Estimates, from a fitted model

# ML-estimated bulk modulus [GPa]
Ga₆Co₆Er: 157
KTa2O6: 141
Nd₀.₉₅Sm₀.₀₅GaO₃: 180
SiSnTe₃: 25.8
Mo₃In₂N (P4₁32): 192
IrAlGe: 177
Ba₃Sc₂V₄O₁₆: 69
RbFe₄Sb₁₂: 83
Na1.71Ag0.29MoO4: 47.8
Ba3F2Ge2: 40.9
Ba₂.₉₄Sr₀.₀₆WNbO₈.₅: 89
Ca₃TeS₆O₂₃: 32.0
Li2TiBr6 (Fm-3m): 16.3
ZnSb2S4 (C2/m): 26.0
WPb3O6 (Pnma): 42.0
CeTe1.65Se0.3: 61
Cr₁.₂₉Ga₀.₇₁O₃: 211
EuO₄Te (I4₁/a): 107
TcMn: 216
Ti3AlS: 122
cesium hexabromoselenate: 14.1
In₄Se₃Te: 31.0
LiP₃: 31.6
Co₀.₀₇Ti₀.₉₃ (Fm3̄m): 106
Tb₀.₂₅Pr₀.₇₅FeO₃: 173
Rb₀.₀₂Cs₀.₉₈O₁.₈₇: 18.3
Fe₂B₃: 246
InSm₃O₆: 144
Rb₂CaC₂O₆ (R3̄m): 45.3
GeIr₃: 303
CoTlNa₂F₇: 53
Ag₀.₈Te₀.₂: 69